These calculated values have been blurred a little, so none is exact.

The approximate r2SCAN data give the Em (3D) for interstitial K (K_i) diffusion in Si (silicon) (1+ charge state) as about 1.37 eV.
The approximate HSE06 value of the (−1/−3) CTL above the VBM for Mg substituting for Hf next to a H interstitial (Mg_Hf–H_i) in HfO2 (hafnium oxide) (No. 29) is about 4.2 eV.
The table lists the approximate HSE06 + spin-orbit coupling conduction band offset (In0.125Al0.125Ga0.75Sb relative to ZnTe) for ZnTe/In0.125Al0.125Ga0.75Sb on Al0.75Ga0.25Sb(110) (remark: this method failed a lab check: barrier for electrons) as about -0.5 eV.
Within approximate r2SCAN, the strongest segregation energy for the Ag(Re) alloy at 500 K comes to about 0.04 eV.
When C substituting for O (CO) in polar orthorhombic hafnium oxide (No. 29) (remark: the host may rearrange around C_O(+6); C_O(+6) may not be converged) is treated with approximate r2SCAN, the metastable (+6/+5) CTL above the VBM is 2.29 eV.
With the approximate r2SCAN functional, the E_seg (relative to bulk Si0.5Ge0.5) for interstitial oxygen at the interface of Si0.5Ge0.5 grown on (110)-oriented silicon (0.6×10¹⁴ per cm²) (remark: the alloy is an ordered stand-in) works out to about 0.0 eV.
The approximate r2SCAN+rVV10 with HSE06 band edges value of the conduction band offset (CuAlO2 relative to BaTiO3) for hexagonal CuAlO2(10-10) grown on orthorhombic BaTiO3(100) is 1.44 eV.
Checked the approximate r2SCAN solute-vacancy binding energy (positive = attractive) for the Cu–vacancy pair moving on the Ag sublattice in Ag (silver) and got 0.01 eV.
The entry for Al substituting for Zn next to a native O interstitial (Al_Zn–O_i) in InGaZnO4 (IGZO) (No. 10, an ordered alloy) records the approximate HSE06 metastable (+1/0) CTL below the CBM as about 1.00 eV.
Entry for B on Mg's site next to Sc on Mg's site in MgO (Fm-3m): approximate HSE06 (0/−1) CTL below the CBM = about 0.90 eV.
According to approximate r2SCAN, the Em (3D) for interstitial Al (Al_i) diffusion in GaSb (gallium antimonide) (1+ charge state) equals 1.4 eV.
The approximate r2SCAN number for the migration barrier in the (0 0 1) plane of interstitial Mg (Mg_i) diffusion in ordered In0.5Ga0.5As (No. 115, ordered zinc-blende, 2+ charge state) is 0.85 eV.
With the approximate r2SCAN functional, the Em (3D) for interstitial Ni (Ni_i) diffusion in Al2O3 (alumina) (No. 167, corundum, neutral charge state) works out to 1.44 eV.
System: a vacancy of Mo next to a vacancy of S in 2H-MoS2 (P63/mmc) (remark: a lower state of v_Mo–v_S(-1) may be missing); functional: approximate HSE06; (−1/−2) CTL below the CBM: about 0.63 eV.
The approximate r2SCAN highest TS energy among impurity hops for the S–vacancy pair moving on the O sublattice in HfO2 (hafnium oxide) (No. 29, polar orthorhombic, neutral charge state) (remark: At the highest saddle the closed shell isn't the lowest electronic state) is about 1.8 eV.
Checked the approximate r2SCAN E_seg (relative to bulk In0.5Al0.5As) for B in place of Al, Ga or In at the interface of In0.5Al0.5As on In0.5Ga0.5As(001) (0.72×10¹⁴ per cm²) and got about -0.08 eV.
For the (0/−1) CTL above the VBM for Hf on Si's site next to Hf on Si's site in beta-Si3N4 (P63/m), the approximate HSE06 value is about 4.36 eV.
According to approximate HSE06, the metastable (0/−1) CTL above the VBM for Sr on Hf's site next to Zr on Hf's site in HfO2 (Pca21) equals 1.42 eV.
